- GaPd<sub>2</sub>Ta<sub>2</sub>Sb (I-42d): ML-r2SCAN cohesive energy with SOC 5.08 eV per atom
- LaAsSe (P4/nmm): ML-r²SCAN+rVV10 crystal density 6.37 g/cm3
- Sn<sub>5</sub>Zr<sub>3</sub>Ba<sub>2</sub>Sb<sub>3</sub>P<sub>2</sub> (I4/mmm): ML-r2SCAN reflectivity at 550 nm 51.5 %
- MoZn<sub>3</sub>N<sub>3</sub> (Cmcm): ML-r2SCAN bulk modulus 140 GPa
- La<sub>7</sub>AcSe<sub>4</sub>S<sub>4</sub>O<sub>4</sub> (P6<sub>3</sub>mc): ML-r²SCAN+rVV10 highest LO phonon frequency at Γ 469 cm⁻¹
- Sn<sub>2</sub>CaMgN<sub>4</sub> (I-4), vacancy on the N sublattice, under the most favorable growth conditions for the defect: ML-r²SCAN+rVV10 with HSE06 band edges (remark: further charges may be stable) formation energy in the +1 charge state with the Fermi level at the valence band maximum -0.25 eV
- Zr<sub>2</sub>Au<sub>5</sub>Mg (I4/mmm): ML-r2SCAN lowest bare plasma energy over all polarisations 4.16 eV
- Bi<sub>2</sub>Ca<sub>2</sub>O<sub>5</sub> (P2<sub>1</sub>/c): ML-r2SCAN shear sound velocity 2.18 km/s
- MnInGaAlO6 (Pna21), at 300 K: ML-r2SCAN median lifetime of heat-carrying phonons 11.0 ps
- Cs<sub>8</sub>TeSOF<sub>8</sub> (C2): ML-r²SCAN + SOC r2SCAN band gap with spin-orbit coupling 3.58 eV
- Zn<sub>3</sub>Au<sub>2</sub>La<sub>3</sub> (Cmcm): ML-r2SCAN L* (CIELAB colour) 82.2
- MgV<sub>2</sub>GeTe<sub>4</sub> (I-42m): ML-r²SCAN+rVV10 and r²SCAN (e<sub>31</sub>,f²/ε)_max 0.21 GPa
- BeZnGe2As4 (I-4), at 300 K: ML-r2SCAN lattice thermal conductivity along [001] 26.2 W/(m K)
- Ta<sub>3</sub>Ga<sub>5</sub>La<sub>2</sub>Sr<sub>6</sub>O<sub>24</sub> (R-3m): ML-r²SCAN + SOC valence-band spin-splitting coefficient α 0.0000 eV Å
- Ca<sub>5</sub>Ag<sub>2</sub>La (Immm): ML-r2SCAN volume-normalized absorption cross section of a small nanosphere in water (700–1350 nm) 5.74 μm²/μm³
- GaFe<sub>5</sub>Ge<sub>2</sub> (Cmcm): ML-r2SCAN interband contribution to ε<sub>2</sub> at 1.25 eV 28.5
- Ni<sub>2</sub>SbTePd<sub>2</sub> (P3m1): ML-r2SCAN bulk-to-shear modulus ratio 4.24
- Ba2AgPdZn4 (Amm2): ML-r2SCAN T<sub>lum</sub> (film thickness 10 nm) 39.2 %
- ScTbSi<sub>2</sub> (I4<sub>1</sub>/amd): ML-r2SCAN maximum phonon frequency 400 cm⁻¹
- Pt<sub>2</sub>Zn<sub>4</sub>Y (P4<sub>2</sub>/mnm): ML-r2SCAN reflectivity at 450 nm 52.5 %
- NaNi<sub>4</sub>Y<sub>2</sub>P<sub>3</sub> (P-4m2): ML-r2SCAN product of resistivity and mean free path 17.2 ×10⁻¹⁶ Ω m²
- NbV<sub>2</sub>Se<sub>6</sub> (Pnnm): ML-r²SCAN+rVV10 current spin polarization -5 %
- Ga<sub>3</sub>Na<sub>4</sub>Ge<sub>3</sub>O<sub>12</sub>I sodalite: ML-r2SCAN elastic tensor component C<sub>12</sub> 44 GPa
- AuCo<sub>2</sub>Mn (I4/mmm): ML-r2SCAN electron spin polarisation at ε<sub>F</sub> -46 %